compound & functional & remark & Young's modulus [GPa] \\
\hline
amorphous Ta-Al-Nb-Si-O (cation ratio Ta:Al:Nb:Si = 56:20:13:11) & ML-r2SCAN+rVV10 & a learned potential made the glass & 86 \\
amorphous Ti34Sc25Zr24Al17 oxide & ML-r2SCAN+rVV10 & a learned potential made the glass & 135 \\
nickel-copper-zirconium glass (62 at.% Ni, 20 at.% Cu and 18 at.% Zr) & ML-DFT (r2SCAN) & a learned potential made the glass; the modulus is about 15% above a fully relaxed glass's & 113 \\
amorphous Si-B-Ba-O (cation ratio Si:B:Ba = 58:22:20) & ML-r2SCAN+rVV10 & a learned potential made the glass & 48 \\
amorphous Hf41La34Al25 oxide & ML-r2SCAN+rVV10 & a learned potential made the glass & 112 \\
amorphous Ba63Si37 oxide & ML-r2SCAN+rVV10 & a learned potential made the glass & 48 \\
amorphous La45N43Ta12 & ML-DFT (r2SCAN) & a learned potential made the glass; the modulus is about 15% above a fully relaxed glass's & 65 \\
amorphous Zr$_{28.8}$B$_{6.8}$O$_{58}$N$_{6.4}$ & ML-r2SCAN+rVV10 & a learned potential made the glass & 131 \\
amorphous silver-tellurium-selenium (36 at.% Ag, 16 at.% Te and 48 at.% Se) & ML-r2SCAN+rVV10 & a learned potential made the glass & 32 \\
amorphous germanium-boron-nitrogen (74 at.% Ge, 21 at.% B and 5 at.% N, mass density 2.346 g cm⁻³) & ML-r2SCAN+rVV10 & a learned potential made the glass & 114 \\
amorphous Zn36Al29Ge24Si11 oxide & ML-r2SCAN+rVV10 & a learned potential made the glass & 94 \\
amorphous Hf60Zr36V4 oxide & ML-r2SCAN+rVV10 & a learned potential made the glass & 143 \\
iron-cobalt-boron glass (85 at.% Fe, 7 at.% Co and 8 at.% B) & ML-DFT (r2SCAN) & a learned potential made the glass; the modulus is about 15% above a fully relaxed glass's & 153 \\
amorphous Al$_{29.5}$Ca$_{9.8}$Y$_{7.5}$O$_{29.3}$N$_{24}$ & ML-r2SCAN+rVV10 & a learned potential made the glass & 135 \\
amorphous Ca67Co18P15 & ML-DFT (r2SCAN) & a learned potential made the glass; the modulus is about 15% above a fully relaxed glass's & 29 \\
amorphous Al84Hf13Si3 oxynitride with 34% N & ML-r2SCAN+rVV10 & a learned potential made the glass & 181 \\
amorphous carbon-nitrogen (96 at.% C and 4 at.% N, mass density 2.424 g cm⁻³) & ML-r2SCAN+rVV10 & a learned potential made the glass & 326 \\
iron-zirconium-aluminum-boron glass (58 at.% Fe, 15 at.% Zr, 6 at.% Al and 21 at.% B) & ML-DFT (r2SCAN) & a learned potential made the glass; the modulus is about 15% above a fully relaxed glass's & 148 \\
iron-tin-aluminum glass (57 at.% Fe, 27 at.% Sn and 16 at.% Al) & ML-DFT (r2SCAN) & a learned potential made the glass; the modulus is about 15% above a fully relaxed glass's & 94 \\
amorphous Ge38Sn4Te44Se14 & ML-r2SCAN+rVV10 & a learned potential made the glass & 25 \\
amorphous Ge54As18Se28 & ML-r2SCAN+rVV10 & a learned potential made the glass & 45 \\
amorphous boron-phosphorus (38 at.% B and 62 at.% P, mass density 2.219 g cm⁻³) & ML-r2SCAN+rVV10 & a learned potential made the glass & 117 \\
amorphous B-Si-P-O (cation ratio B:Si:P = 54:41:5) & ML-r2SCAN+rVV10 & a learned potential made the glass & 37 \\
cobalt-silicon-boron glass (89 at.% Co, 3 at.% Si and 8 at.% B) & ML-DFT (r2SCAN) & a learned potential made the glass; the modulus is about 15% above a fully relaxed glass's & 160 \\